Estimates for ideal, clean interfaces

surrogate r2SCAN+rVV10 run on TaNi3 (001)/ZrSiS (001) junction finished: W_sep = 1.98 J/m2
surrogate r2SCAN+rVV10 run on HgPo (100)/PtIn2 (110) junction finished: W_sep = 1.35 J/m2
surrogate r2SCAN+rVV10 run on YPt2 (110)/PbTi3O7 (100) junction (remark: this method failed a lab check: work of separation) finished: W_sep = 1.77 J/m2
surrogate r2SCAN+rVV10 run on LuPO4 (110)/TiS3 (001) junction finished: W_sep = 0.23 J/m2
surrogate r2SCAN+rVV10 run on GaSb (111)B/PbS (111) junction finished: W_sep = 0.87 J/m2
surrogate r2SCAN+rVV10 run on TaRu (110)/ZnTe (100) junction (remark: this method failed a lab check: work of separation) finished: W_sep = 1.67 J/m2
surrogate r2SCAN+rVV10 run on Na2O (110)/Bi2GeTe4 (0001) junction finished: W_sep = 0.39 J/m2
surrogate r2SCAN+rVV10 run on YB2 (11-20)/Hf5Te4 (110) junction finished: W_sep = 1.72 J/m2
surrogate r2SCAN+rVV10 run on ZnSnF6 (01-12)/MgTiO3 (01-12) junction finished: W_sep = 1.22 J/m2
surrogate r2SCAN+rVV10 run on tetragonal YSi2 (101)/NiS (11-20) junction finished: W_sep = 2.27 J/m2
surrogate r2SCAN+rVV10 run on InN (11-20)/PtAs2 (100) junction finished: W_sep = 2.56 J/m2
surrogate r2SCAN+rVV10 run on TiAl (101)–MoB2 (01−12) (rhombohedral MoB2 type) interface (remark: this method has passed no lab check, and failed one on pairs that react) finished: W_sep = 3.92 J/m2
surrogate r2SCAN+rVV10 run on CuS2 (110)/PaN (100) junction finished: W_sep = 2.93 J/m2
surrogate r2SCAN+rVV10 run on P42/mnm MoO2(100) on P63/mmc AuSn(0001) finished: W_sep = 0.78 J/m2
surrogate r2SCAN+rVV10 run on ScGe (001)/Nd2O3 (0001) junction (remark: this method failed a lab check: work of separation) finished: W_sep = 1.33 J/m2
surrogate r2SCAN+rVV10 run on AgMg (110)–O-terminated PdCoO2 (0001) (delafossite type) interface (remark: this method has passed no lab check, and failed one on pairs that react) finished: W_sep = 3.96 J/m2